Surrogate-model predictions

Within surrogate r2SCAN+rVV10, the tetragonal BaHI(001)/anti-Ruddlesden–Popper Ca4Bi2O(001) interface is found to have a W_sep of 0.46 J m-2.
Within surrogate r2SCAN+rVV10, the AlB2-type YSi2(11-20)/cubic LaPb3(110) interface is found to have a W_sep of 1.44 J m-2.
K(110) on TiSi-ended Ti5Si3(0001) (Mn5Si3 structure) was studied in surrogate r2SCAN+rVV10 (remark: this method has passed no lab check, and failed one on pairs that react), where its W_sep equals 0.97 J m-2.
Within surrogate r2SCAN+rVV10, the bcc Cr(111)/cubic Li2Se(111) interface (remark: this method failed a lab check: work of separation) is found to have a W_sep of 1.53 J m-2.
the tetragonal PdHg(110)/L12 ScRh3(110) interface was studied in surrogate r2SCAN+rVV10, where its W_sep equals 2.75 J m-2.
Within surrogate r2SCAN+rVV10, the cubic HfN(100)/monoclinic InNbO4(010) interface (remark: this method failed a lab check: work of separation) is found to have a W_sep of 2.58 J m-2.
Pnnm OsAs2(010) on I41/amd ThSiO4(110) was studied in surrogate r2SCAN+rVV10, where its W_sep equals 1.34 J m-2.
the delafossite PtCoO2(0001)/trigonal SiO2(10-11) interface was studied in surrogate r2SCAN+rVV10 (remark: this method failed a lab check: work of separation), where its W_sep equals 3.35 J m-2.
Within surrogate r2SCAN+rVV10, the orthorhombic Y4C5(100)/fcc Rh(100) interface is found to have a W_sep of 2.86 J m-2.
Within surrogate r2SCAN+rVV10, the cubic Co2MnGa(110)/cubic MgAu(110) interface is found to have a W_sep of 2.62 J m-2.
the L10 NbIr(101)/hexagonal Ru(0001) interface was studied in surrogate r2SCAN+rVV10, where its W_sep equals 5.07 J m-2.
the cubic V3Sb(100)/tetragonal WB(001) interface was studied in surrogate r2SCAN+rVV10, where its W_sep equals 4.13 J m-2.